Machine-learning estimates, not calculations

ML-estimated r2SCAN gives Sn substituting C and migrating via a C vacancy in charge state -2 in SiC (P63mc) (4H) a migration barrier of 4.28 eV.

ML-r2SCAN gives mobile interstitial Ag in the 0 charge state in Al2O3 (C2/m) (θ-phase) a migration barrier of 0.17 eV.